ML estimates for real and hypothetical materials (not simulated directly):

crystal, space group, method, estimated electronic band gap [eV]
InLu3AsPS8, P2/m, ML-hybrid DFT (HSE06), 1.71